Calculated results with some random noise added

formula & case & theory & remark & position of the +4/+2 level above the VBM [eV] \\
\hline
m-HfO2 & S in place of one O atom next to a missing O atom & approximate HSE06 & a level of S_O–v_O may be missing & 1.72 \\